# Learned estimates of DFT results for possibly hypothetical materials

With ML-r²SCAN, we obtain for tetragonal Na2Pb2Ti3 (P42/mcm, #132) a predicted band gap Eg of 0.00 eV.

Calculations on orthorhombic Cu2SSe2Si (Cmc21, #36) with ML-r²SCAN, quasi-harmonic to first order yield a direction-averaged linear expansion coefficient αL(300 K) computed with the r2SCAN functional of 10.9 ppm/°C.

Calculations on a-Ga22Ge16Se62 with an ML model of a learned potential yield a specific mass of 4.40 g/cm³.

With ML-r²SCAN+U, we obtain for monoclinic Ca2FePdS6 (P21/c, #14) a predicted band gap Eg of 0.00 eV.

Calculations on monoclinic Ge2K2O5 (P21/c, #14) with ML-HSE yield a predicted band gap Eg of 5.02 eV.

With ML-r²SCAN, we obtain for the (20-1) face of monoclinic Ge8Pd4S3 (C2/m, #12) a surface formation energy of 0.58 J/m².

Calculations on Mg2Te2InSb (I-42d) with ML-r²SCAN yield a mh* of 0.72 mₑ.

Calculations on the GaN (10-10)–TaAl3 interface with ML-r²SCAN yield a γ_int of 0.89 J/m².